Zn0.6875Cd0.3125Se/Al0.25Ga0.75As on InP(001) by ML-HSE06 + spin-orbit coupling (remark: this method failed a lab check) -> valence band offset (first layer relative to the second layer) -0.8 eV